## Co3VO6 (Cmc21)
ML-r²SCAN+U results
me*: 8.2 m_0

## Ba2Zn2GeBrF11 (P2_1/m)
ML-r²SCAN results
me*: 0.56 m_0

## CsSrBi (P4/nmm)
ML-r²SCAN results
me*: 0.193 m_0

## Cs2MnBr5 (P4/mmm)
ML-r²SCAN+U+rVV10 results
me*: 1.95 m_0

## Zr3I2Cl4 (P3m1)
ML-r²SCAN+rVV10 results
me*: 0.90 m_0

## K2Pt3Se4 (Fmmm)
ML-r²SCAN+rVV10 results
me*: 0.72 m_0

## TaCo3O7 (P31m)
ML-r²SCAN+U results
me*: 2.40 m_0

## Cs3PuZn2BiBr13 (C2/c)
ML-r²SCAN+rVV10 results
me*: 20.8 m_0

## GaB4As5 (I-4)
ML-r²SCAN+rVV10 results
me*: 0.35 m_0

## Ba2ZrSe4 (I4/mmm)
ML-r²SCAN+rVV10 results
me*: 0.239 m_0

## Ba3As2O6 (R-3m)
ML-r²SCAN results
me*: 1.62 m_0

## C8H10N2OS (P-1)
ML-r²SCAN+rVV10 results
me*: 4.7 m_0

## Co7AlO12 (R-3)
ML-r²SCAN results
me*: 2.44 m_0

## Al3V2SbS8O3 (P1)
ML-r²SCAN+rVV10 results
me*: 4.9 m_0

## MgSiO3 (P6_3/mmc)
ML-r²SCAN results
me*: 0.42 m_0

## Rb4P2O6·4H2O (Cc)
ML-r²SCAN results
me*: 0.57 m_0